# Learned estimates of DFT results for possibly hypothetical materials (not calculations)

Within ML-r2SCAN, the Mn-Zr-Cu compound Mn2ZrCu (P4/mmm) is found to have a shear modulus of 47 GPa. Within ML-r2SCAN with HSE06 band edges, the diamond(110)/HfSi2 interface (remark: this method failed a lab check) is found to have an electron barrier of 4.2 eV. Se vacancy in PtSe2 (P-3m1) was studied in ML-DD-RSH-CAM (remark: further charges may be stable), where its transition level above valence band (0/-1) equals 0.3 eV. Within ML-HSE06, H7C6O3F (P1) is found to have a predicted band gap of 5.0 eV. a-Ge0.17Te0.78Se0.05 was studied in ML-r2SCAN (remark: a learned potential made the glass), where its static dielectric constant equals 29. Ti3Mn3Tl2S12 (P4mm) was studied in ML-r2SCAN, where its shear modulus equals 15 GPa. a-Si0.67La0.19Hf0.1P0.04O1.925 was studied in ML-r2SCAN (remark: a learned potential made the glass), where its static dielectric constant equals 8. a-Ge0.24P0.14Te0.4Se0.22 was studied in ML-r2SCAN (remark: a learned potential made the glass), where its static dielectric constant equals 18. Within an ML model of the study of adsorption in HSE06 (starting from r2SCAN+rVV10's structures), the (001) surface plane of Nb-Pd compound NbPd2 (Immm) is found to have an adsorption energy of H by HSE06 of -0.6 eV. Within ML-r2SCAN+rVV10, Ag2PRbS4 (I-42m) is found to have a mean electron mass of 0.3 electron masses. Within ML-r2SCAN, As6BaPt3Sr2 (P1) is found to have a shear modulus of 28 GPa. Within ML-r2SCAN+rVV10, Sc4BiS2 (Cmcm) is found to have a predicted band gap of 0.0 eV. A neutral Nb vacancy defect (Vac_Nb) in niobium germanide Nb11Ge10 (I4/mmm) (niobium chemical potential at its upper limit) was studied in ML-r2SCAN, where its defect formation energy equals 1.1 eV. Within ML-r2SCAN+rVV10, C7H8ClCuN3O2 (P-1) is found to have a shear modulus of 7 GPa. Within ML-r2SCAN, O3Te (Im-3) (remark: without LO-TO splitting) is found to have a top optical phonon of 838 cm⁻¹. the silver zinc aluminum sulfide AgZn2AlS4 (I-42m) was studied in ML-r2SCAN, where its mean electron mass equals 0.23 electron masses. Within ML-r2SCAN+rVV10 with HSE06 band edges, the Rh(111)/single-layer TiS3 contact (remark: this method failed a lab check) is found to have an electron barrier of 0.2 eV. Within ML-r2SCAN, B2BaHfO6(0001) (R-3) is found to have an ionization potential of 4.3 eV. the lead technetium oxide Pb2TcO4 (P42/mbc) was studied in ML-r2SCAN0, where its static permittivity equals 16. Within ML-HSE06 on a learned potential's paths, Vac_K migration in C3CdKN3O3 (Pnma) (ion charge: 3, path: the easiest) is found to have a migration barrier of 0.6 eV. Within ML-DD-RSH-CAM, F at the Se position (F_Se) in barium selenide BaSe3 (P-421m) (remark: further charges may be stable) is found to have a transition level above valence band (0/-1) of 0.8 eV. W(110) on Ti-ended Ti2SC(0001) (211 MAX structure) was studied in ML-r2SCAN+rVV10 (remark: this method failed a lab check), where its work of separation equals 5.1 J/m². Within ML-r2SCAN+rVV10, PrOI(001) (P4/nmm)/BaF2(111) (Fm-3m) (remark: this method failed a lab check) is found to have a work of separation of 0.2 J/m². amorphous Ge39Si9Se52 was studied in ML-r2SCAN+rVV10 (remark: a learned potential made the glass), where its Young's modulus equals 27 GPa.